A fitted model's guesses for known or invented materials

Formula	Space group	Method	Remark	Result
Pt3Mo on amorphous Al2O3	-	ML-r2SCAN meta-GGA	a learned potential made the glass	rigid work of separation 1.58 J m-2
BaMoSi2O8	C2/m	ML-HSE06 hybrid DFT	-	high-frequency dielectric constant 3.33